Machine-learning estimates, not calculations

According to ML-predicted r2SCAN+rVV10, R-3m RbSmS2(10-14) on Pnma SnSe(100) has a work of separation of 0.5 J/m².
According to ML-predicted r2SCAN+rVV10, TmMg (110) on YNiBi (110) (remark: this method failed a lab check: work of separation) has a work of separation of 2.2 J/m².
At the ML-predicted r2SCAN+rVV10 level, Fm-3m TaN(100) on P4/nmm HfSiS(001) shows a work of separation of 1.3 J/m².
At the ML-predicted r2SCAN+rVV10 level, the KCl (001)/CuAu (101) interface (remark: this method failed a lab check: a work of adhesion's change between two substrates) shows a work of separation of 0.4 J/m².
At the ML-predicted r2SCAN+rVV10 level, I41/a BaWO4(112) on P63/mmc MnTe(0001) shows a work of separation of 0.6 J/m².
According to ML-predicted r2SCAN+rVV10, the ZnO (10−10)/Ni (111) interface (remark: this method failed a lab check: a work of adhesion's change between two substrates) has a work of separation of 2 J/m².
At the ML-predicted r2SCAN+rVV10 level, YH2 (111) on AuSn (10-11) shows a work of separation of 1.6 J/m².
At the ML-predicted r2SCAN+rVV10 level, SnSb2Te4 (0001) on RbLaS2 (10-11) shows a work of separation of 0.2 J/m².
According to ML-predicted r2SCAN+rVV10, Im-3m Li(111) on C2/c Pd5B2(201) has a work of separation of 2.8 J/m².
According to ML-predicted r2SCAN+rVV10, Fm-3m Fe3Si(110) on Pnma La2TiO5(100) (remark: this method failed a lab check: work of separation) has a work of separation of 1.9 J/m².
At the ML-predicted r2SCAN+rVV10 level, Ac (110) on TaMoN (001) shows a work of separation of 1.6 J/m².
According to ML-predicted r2SCAN+rVV10, Pc Ag2ZnSiS4(010) on R-3m Ba2PCl(0001) has a work of separation of 0.5 J/m².
At the ML-predicted r2SCAN+rVV10 level, Fd-3m LaMg2(111) on Fm-3m Pt(111) shows a work of separation of 4.3 J/m².
According to ML-predicted r2SCAN+rVV10, F-43m BeSe(111)A on Fm-3m Rb2Te(111) has a work of separation of 0.4 J/m².
At the ML-predicted r2SCAN+rVV10 level, TiIr3 (111) on Li2AgSb (110) (remark: this method failed a lab check: work of separation) shows a work of separation of 2.5 J/m².
According to ML-predicted r2SCAN+rVV10, P4/nmm ZrSiSe(001) on Fm-3m Th(111) has a work of separation of 1.7 J/m².
At the ML-predicted r2SCAN+rVV10 level, I4/mcm Pt3Ge(101) on I4/mcm Mo5Ge3(110) shows a work of separation of 3.8 J/m².
According to ML-predicted r2SCAN+rVV10, Mg2NF (001) on RbTmS2 (0001) has a work of separation of 0.3 J/m².
According to ML-predicted r2SCAN+rVV10, W2B (101) on Sc2Si2O7 (110) (remark: this method failed a lab check: work of separation) has a work of separation of 1.5 J/m².
According to ML-predicted r2SCAN+rVV10, Hf2S (10-12) on LaVO4 (010) (remark: this method failed a lab check: work of separation) has a work of separation of 2.2 J/m².
At the ML-predicted r2SCAN+rVV10 level, ZnCN2 (110) on hexagonal MoS2 (0001) shows a work of separation of 0.3 J/m².
At the ML-predicted r2SCAN+rVV10 level, Pd20Te7 (11-20) on NiSi2 (111) shows a work of separation of 2.7 J/m².
According to ML-predicted r2SCAN+rVV10, Imm2 Cu2GeTe3(010) on Pm-3m LaSn3(110) has a work of separation of 1 J/m².
According to ML-predicted r2SCAN+rVV10, VNi3 (101) on TiRu (111) has a work of separation of 5.4 J/m².
According to ML-predicted r2SCAN+rVV10, Fm-3m Au(111) on Pa-3 CuS2(110) has a work of separation of 0.9 J/m².
At the ML-predicted r2SCAN+rVV10 level, ZrC (100) on cubic C (100) (remark: this method failed a lab check: work of separation) shows a work of separation of 4.5 J/m².
According to ML-predicted r2SCAN+rVV10, PbS (110) on RbTbSe2 (10-14) has a work of separation of 0.5 J/m².
According to ML-predicted r2SCAN+rVV10, TiAl3 (001) on LuIr2 (110) has a work of separation of 4.6 J/m².
At the ML-predicted r2SCAN+rVV10 level, MnGa (001) on Nb4O5 (100) shows a work of separation of 3.3 J/m².
At the ML-predicted r2SCAN+rVV10 level, Bi2O2Te (103) on MgBe2N2 (0001) shows a work of separation of 0.7 J/m².
At the ML-predicted r2SCAN+rVV10 level, Sr2SnS4 (100) on Ar (110) shows a work of separation of 0.1 J/m².
According to ML-predicted r2SCAN+rVV10, HoTe (100) on Ca2PI (10-14) (remark: this method failed a lab check: work of separation) has a work of separation of 0.9 J/m².